Machine-learning estimates, not calculations

Task: estimate the ML-estimated HSE06 result for a complex of substitutional Br on the O sublattice and a N_i interstitial in monoclinic HfO2 (P21/c) (remark: shallow levels aren't counted).
Answer: energy of the +6/+4 transition above the valence band top 0.16 eV